* Zn3AsV4F16 (space group Cmm2, orthorhombic): ML-r²SCAN+U enthalpy of formation -2.74 eV/atom
* LaHfSbO5 (space group P21/c): ML-HSE06 predicted VBM–CBM gap 3.96 eV
* Os(10-10) contact to WO3(001): ML-r²SCAN+rVV10 with HSE06 band edges (remark: this method failed a lab check) electron Schottky barrier -0.67 eV
* BAs (boron arsenide) (space group R-3m, rhombohedral), (10-17) surface plane, from the bulk band edges: ML-r²SCAN+rVV10 VBM depth below vacuum 4.83 eV
* Si0.40625Ge0.59375/AlSb on Si0.625Ge0.375(110): ML-HSE06 with spin–orbit coupling (remark: this method failed a lab check) barrier height for holes going from Si0.40625Ge0.59375 to AlSb -0.45 eV
* 1L-WSSe (S side down)/Ru(0001): ML-r²SCAN+rVV10 unrelaxed work of separation W_sep 1.46 J/m²
* Ba2Fe2O5 (dibarium ferrite) (space group P21/c, monoclinic), vacancy on the O sublattice, at the defect's most favorable μ limit: ML-r²SCAN with HSE06 band edges (remark: further charges may be stable) defect formation energy with EF halfway between the VBM and CBM 0.41 eV
* LaRu2/F-terminated diamond(111): ML-r2SCAN interface energy E_int -5.37 J/m²
* Ag2TiTe3(001) (space group C2/m, monoclinic), from the bulk band edges: ML-HSE06 VBM depth below vacuum 4.95 eV
* ZnSeTe (Te content 62.5%)/In0.4375Al0.1875Ga0.375As, pseudomorphic on InP(001): ML-HSE06 with spin–orbit coupling (remark: this method failed a lab check) barrier height for electrons going from ZnSe0.375Te0.625 to In0.4375Al0.1875Ga0.375As -0.76 eV
* Ca2SiAg4GeS8 (space group P2, monoclinic): ML-r²SCAN+rVV10 incompressibility 54 GPa
* TiNbPd14 (space group P4/mmm, tetragonal): ML-r2SCAN ħω_p 3.77 eV